Estimates for ideal, clean interfaces

ML-r²SCAN+rVV10 gives orthorhombic Nb5B6(010)/tetragonal TiGa3(112) a W_sep of 3.8 J m⁻².

ML-r²SCAN+rVV10 gives I41/amd Sn(110) on Fm-3m Pb(111) a W_sep of 1.1 J m⁻².

ML-r²SCAN+rVV10 gives hexagonal Ta3AlC2(0001)/cubic BaMoO3(110) a W_sep of 2.7 J m⁻².

ML-r²SCAN+rVV10 predicts that cubic PmPo(100)/rock-salt NaH(100) (remark: this method failed a lab check: work of separation) has a W_sep of 0.5 J m⁻².

ML-r²SCAN+rVV10 gives monoclinic TaSb2(001)/hexagonal Ta2GaC(0001) a W_sep of 4.3 J m⁻².

ML-r²SCAN+rVV10 predicts that cubic HfW2(100)/monoclinic BiO2(100) (remark: this method failed a lab check: work of separation) has a W_sep of 6.6 J m⁻².

ML-r²SCAN+rVV10 gives trirutile MgSb2O6(001)/cubic TbNiSb(110) a W_sep of 3 J m⁻².

ML-r²SCAN+rVV10 predicts that Rh(111) deposited on Si-ended 312 MAX-structured Ti3SiC2(0001) (remark: this method has passed no lab check, and failed one on pairs that react) has a W_sep of 5.2 J m⁻².

ML-r²SCAN+rVV10 predicts that R-3m SrZrN2(10-14) on P-3m1 La2O2S(0001) has a W_sep of 1 J m⁻².

ML-r²SCAN+rVV10 gives P6/mmm NbB2(0001) on Fm-3m Li2S(111) (remark: this method failed a lab check: work of separation) a W_sep of 1 J m⁻².

ML-r²SCAN+rVV10 gives perovskite PrScO3(100)/tetragonal InGaSb2(100) [zincblende (110)] a W_sep of 0.7 J m⁻².

ML-r²SCAN+rVV10 gives La(111) deposited on C40-structured NbSi2(0001) (remark: this method has passed no lab check, and failed one on pairs that react) a W_sep of 2.9 J m⁻².